CdThO3 possesses an ML-estimated formation enthalpy of -2.94 eV per atom.
U2TiH4O10 datasheet
ML-estimated formation enthalpy (typ.): -2.44 eV/atom